{"compound": "Fr2ZrI5Br", "space_group": "I4mm, No. 107", "method": "ML-r2SCAN+rVV10 shifted to the HSE06 gap", "refractive-index anisotropy at 589 nm": 0.044}
{"compound": "BaNi2O6", "space_group": "P321", "system": "at 300 K", "method": "ML-DFT-r2SCAN", "ω at 90% κph accumulation [cm-1]": 194}
{"compound": "Sr3SeO2", "space_group": "P-3m1, No. 164", "method": "ML-r2SCAN+rVV10 shifted to the HSE06 gap", "Vd": 20.1}
{"compound": "Zr5NS5", "space_group": "C2/m, No. 12", "method": "ML-DFT-r2SCAN", "elastic stiffness constant C12 [GPa]": 56}
{"compound": "La3VO7", "space_group": "R3m, No. 160", "method": "ML-r2SCAN with spin–orbit coupling", "spin-splitting energy ΔE (CB) [meV]": 0.2}
{"compound": "Nb6ZnIn5Cu", "space_group": "P4/nmm, No. 129", "method": "ML-DFT-r2SCAN", "Poisson's ratio (μ)": 0.302}
{"compound": "Zn4Cd3CuSn8Sb17", "space_group": "Cm, No. 8", "method": "ML-r2SCAN+rVV10", "magnetization [T]": 0.003}
{"compound": "Sc4GaBN2", "space_group": "P-1", "method": "ML-DFT-r2SCAN", "unscreened intraband plasma energy [eV]": 3.31}